# Values estimated by a neural network for possibly hypothetical materials (not calculations)

compound & symmetry & case & theory & remark & result \\
\hline
tungsten diphosphide (010) [Cmc2$_{1}$] on top of cesium tellurium chloride (110) [Fm-3m] & - & - & ML-r2SCAN+rVV10 with HSE06 band edges & this method failed a lab check & Φ$_{Bn}$ 0.90 eV \\
amorphous gallium-germanium-selenium (11 at.% Ga, 5 at.% Ge and 84 at.% Se) & - & - & ML-r2SCAN with HSE06's shift & a learned potential made the glass; this method failed a lab check & predicted Tauc optical gap 1.40 eV \\
MoO$_{4}$Zn$_{2}$ & C2/c & Mo-on-Zn antisite defect & ML-HSE & further charges may be stable & (0/+) thermodynamic transition level above the valence band edge 0.80 eV \\
Cs$_{2}$GeHfO$_{5}$ & P4/nmm & - & ML-r2SCAN+U & - & m$_{h}$* 2.89 m_e \\
(010)-oriented MnScSi$_{2}$ surface & Pbam & - & ML-r²SCAN & - & workfunction 4.21 eV \\
Hg0.25Zn0.75Te/CdSe on ZnTe(110) & - & - & ML-HSE06 + spin-orbit coupling & this method failed a lab check & conduction band offset E$_{c}$(CdSe) − E$_{c}$(Hg$_{0.25}$Zn$_{0.75}$Te) -0.88 eV \\
GST(0001) [P-3m1] covered by aluminum arsenide (100) [F-43m] & - & - & ML-r2SCAN+rVV10 with HSE06 band edges & - & valence band offset E$_{v}$(AlAs) − E$_{v}$(Ge$_{2}$Sb$_{2}$Te$_{5}$) -0.08 eV \\
Rb4Na2Sn3P3H3 & P-1 & - & ML-r2SCAN+rVV10 & - & m$_{h}$* 1.49 m_e \\
Bi$_{4}$La$_{3}$Rh$_{6}$Y & C2/m & - & ML-r²SCAN & - & plasma energy ħω_p 2.54 eV \\
amorphous Hf75Bi9P9Y7 oxide & - & - & ML-r²SCAN & a learned potential made the glass & static relative permittivity 18.0 \\
normal spinel Al$_{2}$NiO$_{4}$ & - & substitutional N on the O site & ML-r2SCAN with HSE06 band edges & further charges may be stable & (0/+) thermodynamic transition level above the valence band edge 0.94 eV \\
a-Si$_{17.5}$Sr$_{16.7}$B$_{5.6}$O$_{60.2}$ & - & - & ML-r2SCAN with HSE06's shift & a learned potential made the glass; this method failed a lab check & predicted Tauc optical gap 6.12 eV \\